Machine-learning estimates, not calculations

{"compound": "AlAs(100) (F-43m) deposited on La4Ti3O12(10-14) (R-3)", "method": "ML-estimated r²SCAN+rVV10", "work of separation [J/m²]": 2.1}
{"compound": "PtGe(101) (Pnma) deposited on TiB2(10-11) (P6/mmm)", "method": "ML-estimated r²SCAN+rVV10", "work of separation [J/m²]": 2.9}
{"compound": "Sc(0001) on B-ended MgB2(0001) (aluminium diboride structure)", "method": "ML-estimated r²SCAN+rVV10", "remark": "this method has passed no lab check, and failed one on pairs that react", "work of separation [J/m²]": 5.9}
{"compound": "Pm-3m KMgF3(100) on P4/nmm LaCuOSe(101)", "method": "ML-estimated r²SCAN+rVV10", "work of separation [J/m²]": 0.9}
{"compound": "ZrPtGe(001) (Pnma) deposited on AgCuS(100) (Cmcm)", "method": "ML-estimated r²SCAN+rVV10", "remark": "this method failed a lab check: work of separation", "work of separation [J/m²]": 2}
{"compound": "Ti3O(0001) (P-31c) deposited on BaAg5(0001) (P6/mmm)", "method": "ML-estimated r²SCAN+rVV10", "work of separation [J/m²]": 3.1}
{"compound": "Ca(001)/Al-ended 211 MAX-structured Ti2AlN(0001)", "method": "ML-estimated r²SCAN+rVV10", "remark": "this method has passed no lab check, and failed one on pairs that react", "work of separation [J/m²]": 1.6}
{"compound": "TmIn3(100) (Pm-3m) deposited on BaS(100) (Fm-3m)", "method": "ML-estimated r²SCAN+rVV10", "remark": "this method failed a lab check: work of separation", "work of separation [J/m²]": 1.1}
{"compound": "CuAl(11-2) (C2/m) deposited on PrOI(001) (P4/nmm)", "method": "ML-estimated r²SCAN+rVV10", "remark": "this method failed a lab check: work of separation", "work of separation [J/m²]": 0.3}
{"compound": "Cmcm CrB(010) on P-31m Ta2N(0001)", "method": "ML-estimated r²SCAN+rVV10", "work of separation [J/m²]": 5.8}
{"compound": "Al(100) (Fm-3m) deposited on Ge4As2Te7(0001) (R-3m)", "method": "ML-estimated r²SCAN+rVV10", "remark": "this method failed a lab check: work of separation", "work of separation [J/m²]": 0.7}
{"compound": "Ti(0001) on MoC(10−10) (tungsten carbide structure)", "method": "ML-estimated r²SCAN+rVV10", "remark": "this method has passed no lab check, and failed one on pairs that react", "work of separation [J/m²]": 6.4}